Machine-learning estimates, not calculations

Task: estimate the surrogate r2SCAN+rVV10 result for cubic MgSe2(100) covered by cubic YSb(100) (remark: this method failed a lab check: work of separation).
Answer: work of separation 1.03 J/m²